- C2/m TaAs2(20-1) on Pnma YF3(101): ML-r2SCAN+rVV10 with HSE06 band edges (remark: this method failed a lab check) Schottky barrier to the conduction band 4.19 eV
- ZrH2(101) (I4/mmm) contact to SrTe(100) (Fm-3m): ML-r2SCAN+rVV10 with HSE06 band edges (remark: this method failed a lab check) Schottky barrier to the conduction band 0.47 eV
- Ag(111) (Fm-3m) contact to TeO2(101) (P41212): ML-r2SCAN+rVV10 with HSE06 band edges (remark: this method failed a lab check) Schottky barrier to the conduction band 1.28 eV
- Fm-3m VN(100) on F-43m InSb(110): ML-r2SCAN+rVV10 with HSE06 band edges (remark: this method failed a lab check) Schottky barrier to the conduction band -0.15 eV